Machine-learning estimates, not calculations

Compound & Symmetry & Case & Method & Remark & Result \\
\hline
α-quartz GeO2 & - & S substituting for O next to Si at an O site & ML-predicted HSE06 & shallow levels aren't counted & thermodynamic -1/-2 level above the valence band 4.61 eV \\
zinc-blende GaP & - & defect pair of a vanadium interstitial defect and a Si-on-Ga substitution & ML-HSE06 & - & binding energy (positive if they attract) (Fermi level at mid-gap) -0.25 eV \\
Hf0.5Zr0.5O2 in hafnia's polar orthorhombic form, with Hf and Zr in alternate (001) planes & - & Ti on Hf's site next to interstitial Be & ML-predicted HSE06 & shallow levels aren't counted & -1/-2 level relative to the VBM 5.04 eV \\
monoclinic HfO2 & - & substitutional Se on the O site paired with one Ti atom in place of a host Hf atom at nearest-neighbour distance & ML-estimated HSE06 & - & binding energy (positive if they attract) (Se_O(0) + Ti_Hf(-2) → Se_O–Ti_Hf(-2)) 0.74 eV \\
bulk 2H-WS2 & - & complex of Re occupying one W site and the Be interstitial at nearest-neighbour separation & ML-HSE06 & - & complex binding energy, Re_W(0) + Be_i(+1) → Re_W–Be_i(+1) 0.55 eV \\
monoclinic ZrO2 & P21/c & nearest-neighbour configuration of the Sr_Zr substitutional defect and one Sb atom in place of a host Zr atom & estimated HSE06 & - & binding energy (positive if they attract) (Fermi level at the host's own trapped hole's level) 0.26 eV \\
w-AlN & - & Zn on the Al site beside C in place of one N atom & ML-predicted HSE06 & - & fixed-charge binding energy for C_N(0) + Zn_Al(-1) → C_N–Zn_Al(-1) 0.51 eV \\
silicon & - & interstitial Cu next to interstitial Cu & estimated HSE06 & - & fixed-charge binding energy for Cu_i(0) + Cu_i(+1) → Cu_i–Cu_i(+1) 0.27 eV \\